{"formula": "VCuN2", "sg": "P-6m2, #187", "xc": "ML-r2SCAN meta-GGA", "energy by which FM order is favored over the best competing order [meV per magnetic atom]": 0}
{"formula": "Mg2NiCuS4", "sg": "R3, #146", "xc": "ML-r2SCAN meta-GGA", "energy by which FM order is favored over the best competing order [meV per magnetic atom]": -8}
{"formula": "Co16Ti6Si7", "sg": "I-42m, #121", "xc": "ML-r2SCAN meta-GGA", "energy by which FM order is favored over the best competing order [meV per magnetic atom]": 3}
{"formula": "Ba2InMo2N4", "sg": "Cmcm", "xc": "ML-r2SCAN meta-GGA", "energy by which FM order is favored over the best competing order [meV per magnetic atom]": -3}
{"formula": "Al5MnHf2", "sg": "C2, #5", "xc": "ML-r2SCAN meta-GGA", "energy by which FM order is favored over the best competing order [meV per magnetic atom]": -25}
{"formula": "Pd8Co9V4Mg4Hf2", "sg": "Cm, #8", "xc": "ML-r2SCAN meta-GGA", "energy by which FM order is favored over the best competing order [meV per magnetic atom]": -8}
{"formula": "HfFe2GeAl4", "sg": "I4/mmm, #139", "xc": "ML-r2SCAN meta-GGA", "energy by which FM order is favored over the best competing order [meV per magnetic atom]": -41}
{"formula": "Zn8CuSr7O16", "sg": "P1, #1", "xc": "ML-r2SCANh", "energy by which FM order is favored over the best competing order [meV per magnetic atom]": 0}